| Formula | Theory | Remark | Energy of formation [eV per atom] |
|---|---|---|---|
| amorphous As37Si11Se52 | ML-r2SCAN+D3 | a learned potential made the glass | -0.12 |
| non-crystalline Y0.47Si0.25Ti0.14Ta0.14Ox | ML-DFT-r2SCAN | a learned potential made the glass | -3.36 |
| non-crystalline Se0.46As0.19Ge0.19S0.16 | ML-r2SCAN+D3 | a learned potential made the glass | -0.12 |
| non-crystalline silicon yttrium oxynitride (Si0.83Y0.17O1.232N0.456) | ML-DFT-r2SCAN | a learned potential made the glass | -2.47 |
| non-crystalline Ti0.51Si0.33Ta0.16Ox | ML-DFT-r2SCAN | a learned potential made the glass | -2.91 |
| amorphous Al57Mg35Sb8 oxide | ML-DFT-r2SCAN | a learned potential made the glass | -2.91 |
| amorphous Si87Al7Ta6 oxynitride with 39% N | ML-DFT-r2SCAN | a learned potential made the glass | -2.09 |
| amorphous As65Y35 oxynitride with 21% N | ML-DFT-r2SCAN | a learned potential made the glass | -2.22 |
| non-crystalline Te0.82Se0.18 | ML-r2SCAN+D3 | a learned potential made the glass | 0.11 |
| amorphous As10Sb5P85 | ML-r2SCAN+D3 | a learned potential made the glass | -0.08 |
| non-crystalline Te0.67Mg0.33Ox | ML-DFT-r2SCAN | a learned potential made the glass | -1.82 |
| amorphous Si68Y25La7 oxide | ML-DFT-r2SCAN | a learned potential made the glass | -3.19 |
| non-crystalline Sb0.58Ge0.42 | ML-r2SCAN+D3 | a learned potential made the glass | -0.01 |
| non-crystalline Si0.73Sr0.27Ox | ML-DFT-r2SCAN | a learned potential made the glass | -3.03 |
| non-crystalline S0.45As0.25Si0.21Ga0.09 | ML-r2SCAN+D3 | a learned potential made the glass | -0.37 |
| amorphous S61Ta39 oxynitride with 21% N | ML-DFT-r2SCAN | a learned potential made the glass | -2.09 |